## MgRh in contact with In2AsP(110)
ML-DFT (r2SCAN) results
interface energy: -0.1 J/m²

## NiAs2 in contact with GaAs(110)
ML-DFT (r2SCAN) results
interface energy: 1.0 J/m²

## Al in contact with GaAs(001)
ML-DFT (r2SCAN) results
interface energy: 0.6 J/m²

## YIr2 on Ga2AsSb(110)
ML-DFT (r2SCAN) results
interface energy: 0.4 J/m²

## VGe2 on GaAs(110)
ML-DFT (r2SCAN) results
interface energy: 1.1 J/m²

## Rh3Se8 in contact with SiGe(110)
ML-DFT (r2SCAN) results
interface energy: 0.4 J/m²

## YIn3 on 4H-SiC(000-1)
ML-DFT (r2SCAN) results
interface energy: 1.5 J/m²

## GdSi2 in contact with InAs(110)
ML-DFT (r2SCAN) results
interface energy: -0.4 J/m²

## ScSn2 in contact with CdZnTe2(001)
ML-DFT (r2SCAN) results
interface energy: -0.1 J/m²

## NbNi3 in contact with InGaAs2(110)
ML-DFT (r2SCAN) results
interface energy: 0.9 J/m²

## Ti2Pd in contact with CdZnTe2(110)
ML-DFT (r2SCAN) results
interface energy: 0.6 J/m²

## MgB2 on InAlAs2(001)
ML-DFT (r2SCAN) results
interface energy: 0.7 J/m²

## NbPtSi in contact with Si(110), with segregated Mg
ML-DFT (r2SCAN) results
interface energy: 0.8 J/m²

## LaCu2 in contact with Si(110), with segregated P
ML-DFT (r2SCAN) results
interface energy: -0.6 J/m²

## W in contact with 6H-SiC(0001)
ML-DFT (r2SCAN) results
interface energy: 2.5 J/m²

## Pd in contact with diamond(110)
ML-DFT (r2SCAN) results
interface energy: 3.8 J/m²

## TaRh3 in contact with Si(110), with segregated Sr
ML-DFT (r2SCAN) results
interface energy: -0.6 J/m²

## Ru in contact with O-terminated diamond(111)
ML-DFT (r2SCAN) results
interface energy: -0.4 J/m²

## MoNi3 in contact with GaN(000-1)
ML-DFT (r2SCAN) results
interface energy: 2.1 J/m²

## Lu3Si5 in contact with ZnSe(001)
ML-DFT (r2SCAN) results
interface energy: -0.4 J/m²

## ScGa in contact with 6H-SiC(000-1)
ML-DFT (r2SCAN) results
interface energy: 1.4 J/m²

## Hf5Ge3 in contact with β-Ga2O3(-201)
ML-DFT (r2SCAN) results
interface energy: -3.1 J/m²

## Cr3Si on BeTe(110)
ML-DFT (r2SCAN) results
interface energy: 2.3 J/m²

## Hf5Ga3 in contact with InGaAs2(001)
ML-DFT (r2SCAN) results
interface energy: -0.1 J/m²